Neural-network predictions (not calculations):

Within ML-r2SCAN+rVV10, Rb2Pb2AsP (P3m1) is found to have an electron effective mass in the ab plane of 0.236 m₀.